Estimates, from a fitted model

For each compound: ML-estimated fundamental band gap [electron-volts]; ML-estimated Debye temperature Θ_D [K]
RbCa2BBr2O3: 6.41, 231
BiSeI$_{0.5}$Br$_{0.5}$: 1.34, 132
AlSnSe [R-3m]: 1.35, 212
GaAs$_{0.98}$Bi$_{0.02}$: 1.22, 335
CN$_2$Cl$_2$O$_3$: 3.85, 184
CsYb(SeO$_3$)$_2$: 3.46, 235
BaLa$_2$P$_2$N$_6$ [I4/mmm]: 3.46, 424
KLaSn$_{0.01}$Ge$_{0.99}$S$_4$ [P2$_1$]: 3.34, 221
Pb$_{0.93}$Ba$_{0.07}$TiO$_3$: 3.63, 316
Pd0.97Pt0.03SeS: 0.62, 222
Li$_2$KSb: 1.49, 271
Rb$_2$Cu$_2$TiSe$_4$: 1.80, 207
Mg$_{0.71}$Zn$_{0.29}$O: 5.56, 745
Cu0.78In0.1Ga0.9Se2: 1.54, 253
Ga0.9Hg0.1Sb0.75Te0.25: 0.72, 233
Zn$_{0.4}$Ba$_{0.6}$Se [Pna2$_1$]: 2.74, 216
BaAg$_2$Sn$_{0.2}$Ge$_{0.8}$Se$_3$S: 1.66, 176
Ag$_2$SnTe$_3$: 0.23, 144
PrCrSO$_6$: 3.35, 436
B13C1.98Si0.02: 1.52, 1288
Co0.6Ni0.4P2: 0.30, 600
CsPbBr$_{0.27}$Cl$_{2.73}$: 2.88, 145
Er$_{0.25}$Au$_{0.75}$Cl$_3$ [C2/m]: 2.30, 124
Rb$_2$Hg$_3$Cl$_8$: 3.83, 126
Mg$_5$TeSe$_4$: 3.50, 247
BaAg$_2$SiS$_4$: 2.40, 223
CsLi$_3$PbO$_4$: 2.68, 312
Rb3CBr7: 3.97, 115
AgAl$_{0.98}$Ga$_{0.02}$Te$_2$ [I$\bar{4}$2d]: 2.19, 186
TbBiO$_3$: 2.84, 288
Hg$_3$Bi$_2$(SeCl$_4$)$_2$: 3.09, 134
Ag$_{0.25}$Na$_{3.75}$MgSi$_2$Se$_6$: 2.69, 227